compound  symmetry  case  method  remark  result
As2STe2  R-3m  neutral vacancy on the S sublattice (V_S), in the sulfur-rich limit  ML-r2SCAN+rVV10  -  formation energy 1.63 eV
Ba2O12SrTeTi3  P-1  -  ML-DFT (r2SCAN)  without LO-TO splitting  highest Γ-point phonon frequency 827 cm-1
Bi3CsF10  Fm-3m  (111) face, from the bulk band edges  ML-hybrid DFT (HSE06)  -  E_vac − E_VBM 8.02 eV
Sr2NbPdPt  Cmm2  (100) surface  ML-DFT (r2SCAN)  -  workfunction 2.71 eV
Sn2GeRuS4  P1  F on S's site, in the growth that favours it most  ML-r2SCAN with HSE06 band edges  further charges may be stable  ΔH_f (E_F = E_VBM + E_g/2) 1.17 eV
Cl6K2NaSb  R-3  -  ML-r2SCAN+rVV10  -  conduction-band effective mass 1.17 mₑ
Cu(Ga) alloy at 800 K  -  -  ML-DFT (r2SCAN)  -  free energy of grain boundary segregation -0.22 eV
AlCaPdSr  R3m  -  ML-r2SCAN+rVV10  -  modulus of rigidity 7.4 GPa
W73Nb27 glass  -  -  ML-DFT (r2SCAN)  a learned potential made the glass; the modulus is about 15% above a fully relaxed glass's  modulus of elasticity 191 GPa
R-3m KLaO2(0001) on Fm-3m PtO(100)  -  -  ML-r2SCAN+rVV10 with HSE06 band edges  -  VBM of KLaO2 relative to PtO 0.49 eV
Eu2Si  Fd-3m  -  ML-DFT (r2SCAN)  -  incompressibility 31.7 GPa
C8H5GaS5  P2_1  -  ML-r2SCAN+rVV10  -  predicted bandgap 2.49 eV